1. BaLaB12 [P4/mmm]: ML-r²SCAN unscreened Drude plasma energy 3.89 eV
2. Y8CP3Te4 [R-3m]: ML-r²SCAN unscreened Drude plasma energy 3.29 eV
3. GeSr4Ag5 [P4/mmm]: ML-r²SCAN unscreened Drude plasma energy 4.13 eV
4. Fe2Ni14O21 [C222]: ML-r2SCAN+U unscreened Drude plasma energy 1.33 eV
5. Y3W11 [Immm]: ML-r²SCAN unscreened Drude plasma energy 3.76 eV
6. SrAg2Pd2 [I4/mmm]: ML-r²SCAN unscreened Drude plasma energy 4.44 eV
7. ordered Mg3.5Hg0.5ScRu5 [Imm2]: ML-r²SCAN unscreened Drude plasma energy 3.97 eV
8. Ba3Ir4In4 [I-43m]: ML-r²SCAN unscreened Drude plasma energy 2.49 eV
9. Zr3Ti2Fe12Ge6B3 [P-1]: ML-r²SCAN unscreened Drude plasma energy 1.68 eV
10. ScCr6 [R-3m]: ML-r²SCAN unscreened Drude plasma energy 1.70 eV
11. LaSc2V12Ge3 [C2/c]: ML-r²SCAN unscreened Drude plasma energy 1.73 eV
12. CaAu2Ga5 [P-31m]: ML-r²SCAN unscreened Drude plasma energy 5.50 eV